Q: What does ML-DFT-r2SCAN give for ScNiPt2 (space group P4/mmm)?
A: The shear modulus is 96 GPa.

Q: What does ML-DFT-r2SCAN give for tellurium trioxide (space group Cmcm)?
A: The shear modulus is 73 GPa.

Q: What does ML-DFT-r2SCAN give for Li3 Nd2 Se2 Te12 (space group P-4m2)?
A: The shear modulus is 18.2 GPa.

Task: estimate the ML-DFT-r2SCAN result for Ni1 Rh2 Si1 (space group Fm-3m).
Answer: shear modulus 83 GPa

Q: What does ML-DFT-r2SCAN give for Sc2Pd3In (space group P-3m1)?
A: The shear modulus is 37.1 GPa.

Q: What does ML-DFT-r2SCAN give for VCuGaO (space group Pmmm)?
A: The shear modulus is 69 GPa.

Q: What does ML-r2SCAN+rVV10 give for Ga1 La1 Sb1 Si1 (space group P4/mmm)?
A: The shear modulus is 31.4 GPa.

Task: estimate the ML-DFT-r2SCAN result for thorium tetraboride (space group P4/mbm).
Answer: shear modulus 173 GPa

Task: estimate the ML-r2SCAN+rVV10 result for Ag1 Bi1 O1 S1 (space group P4/nmm).
Answer: shear modulus 35.9 GPa

Q: What does ML-DFT-r2SCAN give for Ni4 Pt5 Ru1 (space group P4/mmm)?
A: The shear modulus is 108 GPa.

Q: What does ML-DFT-r2SCAN give for Cu1 Si3 V4 (space group I4/mmm)?
A: The shear modulus is 99 GPa.

Task: estimate the ML-DFT-r2SCAN result for Au1 Bi1 O3 (space group P2_1/c).
Answer: shear modulus 26.8 GPa

Task: estimate the ML-DFT-r2SCAN result for Ag4 Ca2 Pd5 (space group Fmmm).
Answer: shear modulus 33.4 GPa

Q: What does ML-DFT-r2SCAN give for Mo3 N4 Tl1 (space group Pm-3m)?
A: The shear modulus is 102 GPa.

Task: estimate the ML-r2SCAN+rVV10 result for Ba1 I6 Pb1 Sr1 (space group P2_1/c).
Answer: shear modulus 7.6 GPa

Q: What does ML-DFT-r2SCAN give for C3 Gd2 O9 (space group I2_13)?
A: The shear modulus is 24.7 GPa.